{"compound": "LiEu2Si3", "space_group": "C2/m", "method": "ML-r2SCAN meta-GGA", "elastic shear modulus [GPa]": 41.8}
{"compound": "TaMn4P", "space_group": "F-43m", "method": "ML-r2SCAN meta-GGA", "elastic shear modulus [GPa]": 98}
{"compound": "MnZnGaCuO4", "space_group": "Fm-3m", "method": "ML-r2SCAN meta-GGA", "elastic shear modulus [GPa]": 49}
{"compound": "BaNb3Ag6", "space_group": "Fmm2", "method": "ML-r2SCAN meta-GGA", "elastic shear modulus [GPa]": 27.7}
{"compound": "RbKTl2O2", "space_group": "Cm", "method": "ML-r2SCAN meta-GGA", "elastic shear modulus [GPa]": 11.4}
{"compound": "C4S2F12", "space_group": "P2_1/c", "method": "ML-r²SCAN+rVV10", "elastic shear modulus [GPa]": 5.6}
{"compound": "Nb2Ir2Al", "space_group": "P63/mmc", "method": "ML-r2SCAN meta-GGA", "elastic shear modulus [GPa]": 83}
{"compound": "CuFeRh2O5", "space_group": "P6_3/mmc", "method": "ML-r²SCAN+U", "elastic shear modulus [GPa]": 54}